{"formula": "NbRh3(100)/Ni3Se2(01-12) interface, coincidence cell 4", "xc": "ML-r2SCAN+rVV10", "contact potential [eV]": 0.0}